Formula	Method	n-type Schottky barrier height [eV]
Mg(0001) on La-ended La2SiO5(010) (X1 oxyorthosilicate structure)	ML-r2SCAN+rVV10 with HSE06 band edges	1.48
Be (0001)/BiOCl (001) (matlockite type)	ML-r2SCAN+rVV10 with HSE06 band edges	0.77